Q: What does ML-r2SCAN+rVV10 give for rock salt-structured TaN(110) covered by Pd(111) (remark: this method failed a lab check)?
A: The W_sep is 4.41 J m⁻².

Task: estimate the ML-r2SCAN+rVV10 result for Ag(111) on V-ended V3Si(111) (A15 structure) (remark: this method failed a lab check).
Answer: W_sep 2.55 J m⁻²

Q: What does ML-r2SCAN+rVV10 give for Ti-terminated Ti2AlN(0001) covered by Ni(111) (remark: this method failed a lab check)?
A: The W_sep is 5.62 J m⁻².

Q: What does ML-r2SCAN+rVV10 give for Al2SiO5(101) covered by Cu(111) (remark: this method failed a lab check)?
A: The W_sep is 0.71 J m⁻².

Task: estimate the ML-r2SCAN+rVV10 result for Ir(111) on N-ended MoN(11−20) (δ-MoN structure) (remark: this method failed a lab check).
Answer: W_sep 2.40 J m⁻²

Task: estimate the ML-r2SCAN+rVV10 result for Nb2O5(111) covered by CoAl(110) (remark: this method failed a lab check).
Answer: W_sep 1.27 J m⁻²

Q: What does ML-r2SCAN+rVV10 give for Mo-terminated MoC(0001) covered by CoAl(110) (remark: this method failed a lab check)?
A: The W_sep is 4.58 J m⁻².

Q: What does ML-r2SCAN+rVV10 give for NiSi2(110) covered by Ir(111) (remark: this method failed a lab check)?
A: The W_sep is 4.36 J m⁻².